Properties predicted by machine learning (not first-principles results)

When the (113) surface of Ca3Rh2O7 in P4/mmm is calculated with ML-DFT-r2SCAN, the work function is 4.60 eV.
We ran ML-r2SCAN+rVV10 with HSE06 band edges on As on Mo's site in Cu2MoS4 in P-42m (in the growth that favours it most) (remark: further charges may be stable) and found that its defect formation energy E^f for a mid-gap Fermi level is 1.37 eV.
When In interstitial migration in rhombohedral potassium thallium indium oxide (K$_{2}$TlInO$_{4}$) in No. 166 (ion charge: 2, path: the easiest) is calculated with ML-r2SCAN on a learned potential's paths, the migration barrier E$_{m}$ is 0.69 eV.
When monoclinic Y$_{6}$As$_{2}$SbTe$_{3}$ in No. 12 is calculated with ML-r2SCAN+rVV10, the ω$_{p}$ is 3.37 eV.
We ran ML-HSE06 + SOC on an In$_{x}$Al$_{1-x}$As (x = 0.3125)/Hg$_{0.3125}$Zn$_{0.5625}$Cd$_{0.125}$S$_{0.125}$Se$_{0.875}$ heterostructure grown on InP(110) (remark: this method failed a lab check) and found that its valence band lineup (In$_{0.3125}$Al$_{0.6875}$As measured from Hg$_{0.3125}$Zn$_{0.5625}$Cd$_{0.125}$S$_{0.125}$Se$_{0.875}$) is 0.43 eV.
We ran ML-DFT-r2SCAN on tetragonal GeSi$_{4}$Se$_{4}$S$_{2}$ in No. 119 (remark: without LO-TO splitting) and found that its top zone-centre optical mode is 522 cm-1.
When amorphous Zr89Co11 oxynitride with 91% N is calculated with ML-r2SCAN+rVV10 (remark: a learned potential made the glass), the Young's modulus is 158 GPa.
We ran ML-r2SCAN+rVV10 on melt-quenched amorphous La$_{2}$O$_{3}$-TeO$_{2}$-PbO (molar ratio 29.9:58.4:11.7) (remark: a learned potential made the glass) and found that its Young's modulus is 47.1 GPa.
When the orthorhombic LuHf$_{2}$Pt$_{3}$Zn$_{2}$Bi (010) surface in No. 36 is calculated with ML-DFT-r2SCAN, the E$_{surf}$ is 1.04 J/m^2.
When orthorhombic intermetallic ScRu$_{2}$Ga$_{3}$ in No. 63 is calculated with ML-DFT-r2SCAN, the bulk modulus B is 148 GPa.
When the point defect H$_{i}$ in tetragonal bismuth vanadium oxide (BiVO$_{4}$) in No. 88 is calculated with ML-r2SCAN with HSE06 band edges (remark: further charges may be stable), the trap level E$_{t}$ − E$_{v}$ (+/0) is 2.25 eV.
We ran ML-r2SCAN+rVV10 on Cs3NdCl6 in P6_3/mmc, No. 194 and found that its hole eff. mass is 5.4 m0.